Estimates, from a fitted model

ML-estimated formation enthalpy [eV per atom]
Sr3As2: -1.24
Na2SnF6 (P-3m1, trigonal): -2.92
Sr6WO8: -2.94
Rb2NaYCl6: -2.45
Na6Cd6Hg2S11: -0.86
Zn11F3: -0.76
GdBrS: -2.30
Mn13.136Fe3.284Si4: -0.24
Br2O5: 0.03
Li2ZrS3: -1.73
YRu3 (Pm-3m, cubic): -0.10
Mg1.11Cr1.89O4: -2.67
SrICl: -2.44
CsAl2ICl6: -1.85
Rb3InGe2O7: -2.02
Al2HgO4: -2.58